Surrogate-model predictions

compound	functional	remark	work of separation [J/m^2]
cubic ZrW2(100) on hexagonal Nb5N6(10-10)	ML-r2SCAN+rVV10	-	4.93
Pm-3m LaSn3(111) on P63/mmc YCuO2(10-10)	ML-r2SCAN+rVV10	this method failed a lab check: work of separation	1.05
cubic Au(100) on hexagonal AuSn(10-11)	ML-r2SCAN+rVV10	-	1.95
tetragonal SrNb4O6(001) on cubic V3Sb(110)	ML-r2SCAN+rVV10	-	2.98
cubic CoSi(110) on monoclinic Cu2SnS3(010)	ML-r2SCAN+rVV10	this method failed a lab check: work of separation	1.6
R-3 ZnSnF6(01-12) on P63mc GaN(11-20)	ML-r2SCAN+rVV10	-	1.5
cubic Ti3InN(100) on hexagonal YCuO2(11-20)	ML-r2SCAN+rVV10	this method failed a lab check: work of separation	2.22
film of Al(001) on NbSi2(11−21)	ML-r2SCAN+rVV10	this method has passed no lab check, and failed one on pairs that react	2.58
hexagonal Co(0001) on orthorhombic VB(010)	ML-r2SCAN+rVV10	-	6.04
I4/mmm Sr4As2O(001) on Pm-3m Ca3BiN(100)	ML-r2SCAN+rVV10	-	0.96
cubic FeRh(100) on orthorhombic SiS2(110)	ML-r2SCAN+rVV10	this method failed a lab check: work of separation	1.11
tetragonal CdAs2(100) on tetragonal La2O2Te(101)	ML-r2SCAN+rVV10	-	0.61
P21/c As2Se3(010) on F-43m InP(110)	ML-r2SCAN+rVV10	-	0.4
P21/c MoO2(10-1) on I4/mmm ZrH2(101)	ML-r2SCAN+rVV10	-	2.97
cubic VIr3(110) on cubic ZrRu(110)	ML-r2SCAN+rVV10	-	5.3
orthorhombic FeSe2(101) on cubic CsCl(110)	ML-r2SCAN+rVV10	-	0.28
monoclinic NbAs2(001) on monoclinic HgCdO2(11-1)	ML-r2SCAN+rVV10	this method failed a lab check: work of separation	3.14
hexagonal TaSi2(10-11) on cubic Al(110)	ML-r2SCAN+rVV10	-	2.34
film of Ca(111) on Si2N2O(110)	ML-r2SCAN+rVV10	this method failed its lab check	2.44
P63/mmc V2AlC(0001) on Pm-3m TmIn3(111)	ML-r2SCAN+rVV10	-	3.3
Pm-3m TbHg(110) on P63/mmc Hf(10-10)	ML-r2SCAN+rVV10	-	2.87
orthorhombic Cu2SnTe3(010) on cubic NdSe(100)	ML-r2SCAN+rVV10	-	0.93
cubic CdF2(111) on cubic BeS(110)	ML-r2SCAN+rVV10	-	1.44
tetragonal TaNi2(110) on cubic ZnS(110)	ML-r2SCAN+rVV10	this method failed a lab check: work of separation	1.95